RbAlO₂ [Pna2₁, no. 33], Si-for-Al substitution (Si_Al) by ML-r2SCAN with HSE06 band edges (remark: further charges may be stable) => acceptor level (0/1-) above E_v 5.53 eV
BeMg₃SiN₄ [I4₁/a, no. 88], C-for-N substitution (C_N) by ML-r2SCAN with HSE06 band edges (remark: further charges may be stable) => acceptor level (0/1-) above E_v 1.73 eV